Rough figures, taken from calculations and perturbed at random.

The approximate DFT-r2SCAN transition level ε(+2/+3) measured from the VBM for Ga on Mg's site next to a vacancy of O in MgO (Fm-3m) is 1.34 eV.
Approximate DFT-HSE06 | Si on Y's site next to a vacancy of Y in cubic Y2O3 (Ia-3) (remark: the host may rearrange around Si_Y–v_Y(0)) | pairing energy for neutral defects (positive if bound) | about 4.3 eV
For the E_mig for 3D diffusion of diffusion of the C_O-Va_O complex in bixbyite Y₂O₃ (neutral charge state), approximate DFT-r2SCAN yields 2.5 eV.
Approximate DFT-HSE06 puts the pairing energy for neutral defects (positive if bound) for O on C's site next to interstitial H in 4H-SiC (P63mc) at about 2.28 eV.
For Be interstitial migration in ordered zinc-blende InGaAs₂ (2+ charge state), the three-dimensional diffusion barrier (upper limit) at the approximate DFT-r2SCAN level of theory is about 1.15 eV.
The value we adopt for the approximate DFT-HSE06 pairing energy for neutral defects (positive if bound) of C on O's site next to Ti on In's site in bixbyite In2O3 (Ia-3) is 0.4 eV.
The three-dimensional diffusion barrier (upper limit) for As migration by the interstitial mechanism in ZrSiO4 (I41/amd, zircon-type, charge -1), according to approximate DFT-r2SCAN, is about 1.34 eV.
The approximate r2SCAN+rVV10 with HSE06 band edges data give the CBO (top layer relative to the bottom layer) for the 2D heterostructure BiClTe/GaS as -1.5 eV.
The approximate r2SCAN+rVV10 prediction for the work of interfacial separation of Pt(111) on an Er(0001) substrate is 5.69 J m-2.
Within approximate DFT-r2SCAN, the VBO (Ge relative to Si) for the Ge/Si(110) heterojunction comes to 0.96 eV.
Based on approximate DFT-HSE06, the pairing energy for (Nb_Zr-Va_O)′′ formed from Nb_Zr′ + Va_O′ (positive if bound) for a vacant O site neighboring Zr-site Nb in monoclinic ZrO₂ (P2₁/c) is estimated at 0.55 eV.
The table lists the approximate HSE06 + SOC change in electron Schottky barrier height for Se substituting for Si in the film (site 1, 4 Ti and 3 Si neighbors) of the amorphous Ti₀.₅₀Si₀.₅₀/Si contact (wide sample 1) as about -0.23 eV.
For Si on Ga's site next to Sn on Ga's site in zinc-blende GaAs (F-43m), approximate DFT-HSE06 gives the pairing energy for neutral defects (positive if bound) as about -0.12 eV.
For the CBO (second layer relative to the first layer) of the Al₀.₀₆₂₅Ga₀.₉₃₇₅As₀.₉₃₇₅Sb₀.₀₆₂₅/AlSb₀.₁₂₅As₀.₈₇₅ interface, strained to GaAs (001), approximate HSE06 + SOC yields 0.1 eV.
